Machine-learning estimates, not calculations

GaAs (F-43m), vacancy-assisted C on As sites (with V_As) carrying total charge 0, zinc-blende / ML-r2SCAN / hopping barrier for long-range diffusion: 2.55 eV
WSe2 (P63/mmc), B interstitial [+1], bulk 2H / surrogate r2SCAN / migration barrier: 1.11 eV
ZnSe, Zr on Zn moving with a neighbouring V_Zn with charge 0, zinc-blende / ML-estimated HSE06 / migration energy: 1.68 eV
wurtzite ZnO, interstitial Cr atoms with charge 0 / estimated HSE06 / migration barrier: 0.98 eV
rutile SnO2, Pd atom at an interstitial site carrying total charge 0 / surrogate r2SCAN / diffusion barrier: 0.32 eV
zinc-blende InP, Nb_In with a neighbouring V_In [-1] / ML-estimated HSE06 / rate-limiting migration barrier: 1.97 eV
GeO2 (P42/mnm), migration of interstitial As, rutile, charge +3 / ML-estimated r2SCAN / migration barrier: 2.12 eV
Y2O3, interstitially diffusing P, q = -1, bixbyite / ML-predicted r2SCAN / rate-limiting migration barrier: 1.39 eV
Si2N2O (Cmc21), Nb on interstitial sites in the +2 charge state, orthorhombic / ML-estimated r2SCAN / kinetic barrier to long-range diffusion: 0.97 eV
ZrO2 (P42/nmc), Ti on the Zr site paired with a Zr vacancy, q = -4, tetragonal / estimated r2SCAN / migration energy: 2.88 eV
Al2O3, vacancy-assisted Cd on Al sites (with V_Al) in charge state -4, corundum / ML-estimated HSE06 / kinetic barrier to long-range diffusion: 2.35 eV
Ga2O3 (C2/m), Ni_int, q = 0, β-phase / surrogate r2SCAN / migration barrier: 0.39 eV
fluorite CaF2, vacancy-mediated Ba_Ca (V_Ca partner) with charge -2 / ML-r2SCAN / energy barrier for diffusion (excluding formation): 2.7 eV
Sc2O3 (Ia-3), Fe migration by the vacancy mechanism, bixbyite, on Sc's site, paired with a vacancy of Sc, charge -2 / ML-predicted HSE06 / migration barrier: 2.35 eV
ZrSiO4, Cl on the O site paired with a O vacancy carrying total charge +1, zircon-type / estimated r2SCAN / hopping barrier for long-range diffusion: 4.1 eV
ZnTe, W_Zn-V_Zn pair in the -1 charge state, zinc-blende / surrogate r2SCAN / migration barrier: 1.73 eV
SiC (F-43m), Fe_C–V_C pair [0], 3C / ML-predicted r2SCAN / energy barrier for diffusion (excluding formation): 5.02 eV
CdTe, Be_Cd with a neighbouring V_Cd in the -2 charge state, zinc-blende / estimated r2SCAN / migration energy: 1.41 eV
Si3N4, interstitial Ti carrying total charge +4, β-phase / ML-predicted HSE06 / migration barrier: 0.6 eV
AlAs (F-43m), mobile interstitial Nb [+4], zinc-blende / surrogate r2SCAN / diffusion barrier: 2.01 eV
AlN (P63mc), Re interstitial in charge state 0, wurtzite / ML-HSE06 / migration enthalpy: 1.58 eV
ZnS, vacancy-assisted F on S sites (with V_S) [+3], zinc-blende / ML-estimated r2SCAN / migration barrier: 1.63 eV
TiO2 (I41/amd), migration of interstitial Te, anatase, charge +6 / ML-predicted r2SCAN / activation energy for migration: 2.54 eV
Y3Al5O12, La atom at an interstitial site, q = +3, garnet / ML-estimated r2SCAN / energy barrier for diffusion (excluding formation): 1.63 eV
Rh, Se_Rh + V_Rh complex, fcc / estimated r2SCAN / migration barrier: 1.52 eV
W (Im-3m), Sb migration by the vacancy mechanism, bcc, on W's site, paired with a vacancy of W / ML-predicted r2SCAN / migration barrier: 2.28 eV
polar orthorhombic HfO2, +1 state of Au on interstitial sites / ML-estimated HSE06 / migration barrier: 1.3 eV
hafnon, HfSiO4, Se_O with a neighbouring V_O [+2] / surrogate HSE06 / migration barrier: 2.98 eV
GaN (P63mc), migration of interstitial F, wurtzite, charge +1 / ML-r2SCAN / migration barrier: 1.63 eV
germanium, interstitial Sb in the -1 charge state / surrogate r2SCAN / hopping barrier for long-range diffusion: 0.89 eV
La2O3 (P-3m1), C migration by the vacancy mechanism, hexagonal, on O's site, paired with a vacancy of O, charge -2 / surrogate r2SCAN / migration barrier: 2.16 eV
BAs (F-43m), vacancy-assisted Ge on B sites (with V_B), q = -1, zinc-blende / ML-predicted r2SCAN / kinetic barrier to long-range diffusion: 3.65 eV